Estimates, from a fitted model

The ML-estimated heat conductivity of the cesium zinc oxide Cs₂ZnO₂ is 0.0176 W/(cm K).

The ML-estimated heat conductivity of Cs0.025Cu0.025HfS2 is 0.0351 W/(cm K).

The ML-estimated atomic volume of Bi₂Br₄Ni₃O₄ is 19.23 Å³.

The ML-estimated band gap energy of the thallium zinc sulfide Tl₂Zn₃S₄ is 2.38 eV.

The ML-estimated heat conductivity of Mg₂Ge₀.₁₇Si₀.₈₃ is 0.0410 W/(cm K).

The ML-estimated band gap energy of the samarium mercury sulfide Sm₂HgS₄ is 2.59 eV.

The ML-estimated band gap energy of the barium cobalt silver sulfide BaCoAgS₃ is 1.46 eV.

The ML-estimated band gap energy of P21/c Sr1.9Ba0.1LuVO6 is 3.28 eV.

The ML-estimated band gap energy of Be₂B₀.₀₈Al₀.₉₂N₅H₃ is 4.61 eV.

The ML-estimated formation enthalpy per atom of ZnH₂ (zinc dihydride) is 0.09 eV/atom.